Machine-learning estimates for materials that may not exist

crystal & symmetry & system & theory & remark & formation energy with Fermi level in mid gap [eV] \\
\hline
MgSi2O5 & Cmcm & interstitial O, in the growth that favours it most & ML-r2SCAN with HSE06 band edges & further charges may be stable & 2.3 \\